ML estimates for known or invented materials (not simulated directly)

monoclinic MgGeO3(110) on a hexagonal SrCuAs(10-12) substrate / ML-r2SCAN+rVV10 with HSE06 band edges / valence offset (film less substrate): -4.43 eV
barium neodymium copper telluride (BaNdCuTe3) [Cmcm], Mg_Cu / ML-r2SCAN+rVV10 with HSE06 band edges (remark: further charges may be stable; 4f levels left out) / transition level above valence band (+1/0): 1.13 eV
a-SiO2/a-HfO2 heterostructure with a ternary oxide interlayer of 50 cation% Al and 50 cation% Zr / ML-r2SCAN meta-GGA (remark: a learned potential made the glass; this method failed a lab check; the HfO2 is largely crystalline) / threshold shift: 0.038 V
intermetallic CrGa3 (110) [Pm-3m] / ML-r2SCAN meta-GGA / work function: 4.34 eV
LiLaMgGaN3 [C2/m] / ML-HSE06 hybrid DFT / formation energy: -0.79 eV per atom
Ba4La2InSbO12 [C2/m], neutral Ba vacancy, Ba-rich / ML-r2SCAN meta-GGA / formation energy: 8.77 eV
FeCoSb2 [P-3m1], (0001) surface / ML-r2SCAN meta-GGA / work function: 4.31 eV
intermetallic Cu3Al (001) [Pmmn] / an ML model of the study of adsorption in HSE06 (starting from r2SCAN's structures) / adsorption energy of S by HSE06: -1.24 eV
a-Si-Al-La-O-N (cation ratio Si:Al:La = 59:28:13, N/(N+O) = 0.33) / ML-HSE06 hybrid DFT (remark: a learned potential made the glass) / predicted gap with tail states: 4.39 eV
Fm-3m SrF2(110) on Immm RbO(001) / ML-r2SCAN+rVV10 (remark: this method failed a lab check) / work of separation: 0.32 J/m²
thallium copper zinc sulfide (TlCuZn10S12) [Cm] / ML-r2SCAN+rVV10 (remark: without LO-TO splitting) / highest zone-center phonon frequency: 347 cm⁻¹
interface between Re(0001) and HfO2(−111) (baddeleyite type) / ML-r2SCAN+rVV10 (remark: this method failed a lab check) / work of separation: 1.59 J/m²
barium nickel manganese fluoride (BaNi2MnF8) [P2/m] / ML-HSE06 hybrid DFT / electronic permittivity: 2.36
intermetallic BaAl3Co3Ir5 [Cmcm] / ML-r2SCAN meta-GGA / predicted band gap: 0.00 eV
a-Zr-Y-O-N (cation ratio Zr:Y = 63:37, N/(N+O) = 0.66) / ML-r2SCAN+rVV10 (remark: a learned potential made the glass) / Young's modulus: 129 GPa
calcium indium gallium oxide (Ca2InGaO5) [Pnma] / ML-r2SCAN meta-GGA / bulk modulus: 127 GPa